Predictions of a model fitted to DFT.

Calculations on the (110) face of triclinic B<sub>8</sub>Co<sub>3</sub>Cu<sub>9</sub>O<sub>24</sub> (space group P1) with ML-r2SCAN+U+rVV10 yield an ionization energy of 6.12 eV.

With ML-r2SCAN+U, we obtain for the (100) surface of Zn3Fe14O24 (space group Imm2) an ionization energy of 5.77 eV.

With ML-r2SCAN+rVV10, we obtain for the (010) face of monoclinic Ba<sub>2</sub>CoO<sub>3</sub> (space group C2/c) an ionization energy of 2.00 eV.

Calculations on the (20-21) face of hexagonal sodium diselenide (Na<sub>2</sub>Se<sub>2</sub>) (space group P6<sub>3</sub>/mmc) with ML-r2SCAN+rVV10 yield an ionization energy of 3.81 eV.

With ML-DFT (r2SCAN), we obtain for the (023) face of monoclinic C<sub>9</sub>H<sub>16</sub>O<sub>4</sub> (space group C2/c) an ionization energy of 5.78 eV.

Calculations on the (0001) face of rhombohedral CdCeF<sub>6</sub> (space group R-3) with ML-r2SCAN+rVV10 yield an ionization energy of 9.70 eV.

Calculations on the (20-1) surface of Sr3La2InGa3Te12 (space group P-1) with ML-r2SCAN+rVV10 yield an ionization energy of 5.21 eV.

With ML-DFT (r2SCAN), we obtain for the (100) face of cubic NSbSe (space group P2<sub>1</sub>3) an ionization energy of 5.20 eV.

With ML-DFT (r2SCAN), we obtain for the (20-21) surface of GdHPo (space group P-6m2) an ionization energy of 4.63 eV.

With ML-r2SCAN+rVV10, we obtain for the (001) face of monoclinic ordered K<sub>0.5</sub>NaLi<sub>0.5</sub>Te (space group C2/m) an ionization energy of 3.64 eV.

With ML-r2SCAN+rVV10, we obtain for the (21-30) surface of PrInO3 (space group P63cm) (remark: 4f levels left out) an ionization energy of 5.52 eV.

With ML-DFT (r2SCAN), we obtain for the (001) face of tetragonal Ca<sub>4</sub>S<sub>3</sub>Se<sub>2</sub>Sn (space group P4/nmm) an ionization energy of 4.13 eV.

Calculations on the (10-13) face of trigonal Ga<sub>2</sub>K<sub>2</sub>Nb<sub>2</sub>O<sub>7</sub> (space group P-3m1) with ML-DFT (r2SCAN) yield an ionization energy of 3.70 eV.

Calculations on the (10-2) surface of Sr6TeSe2S3 (space group C2/m) with ML-DFT (r2SCAN) yield an ionization energy of 4.55 eV.

Calculations on the (010) surface of InGeSiAs (space group Cc) with ML-DFT (r2SCAN) yield an ionization energy of 5.04 eV.

Calculations on the (001) face of orthorhombic K<sub>2</sub>Na<sub>4</sub>O<sub>6</sub> (space group Pbca) with ML-r2SCAN+rVV10 yield an ionization energy of 2.21 eV.

Calculations on the (120) face of tetragonal ordered Ga<sub>0.2</sub>Al<sub>0.8</sub>N (space group I-4) with ML-DFT (r2SCAN) yield an ionization energy of 5.73 eV.

With ML-DFT (r2SCAN), we obtain for the (11-28) face of hexagonal ordered Na<sub>0.5</sub>K<sub>0.5</sub>F (space group P6<sub>3</sub>/mmc) an ionization energy of 6.10 eV.

Calculations on the (11-20) face of trigonal NiO<sub>5</sub>Zn<sub>4</sub> (space group P3m1) with ML-DFT (r2SCAN) yield an ionization energy of 5.38 eV.

Calculations on the (001) face of orthorhombic calcium metasilicate (CaSiO<sub>3</sub>) (space group Pnma) with ML-r2SCAN+U yield an ionization energy of 6.55 eV.

Calculations on the (01-11) face of trigonal zirconia (ZrO<sub>2</sub>) (space group P3<sub>1</sub>21) with ML-DFT (r2SCAN) yield an ionization energy of 7.34 eV.

With ML-r2SCAN+rVV10, we obtain for the (103) face of tetragonal CdS<sub>4</sub>TiTl<sub>2</sub> (space group I-42m) an ionization energy of 5.66 eV.

With ML-DFT (r2SCAN), we obtain for the (111) surface of Fr2NaInF6 (space group Fm-3m) an ionization energy of 6.44 eV.

With ML-DFT (LDA), we obtain for the (211) face of tetragonal potassium tantalate (KTaO<sub>3</sub>) (space group P4<sub>2</sub>/mmc) an ionization energy of 6.24 eV.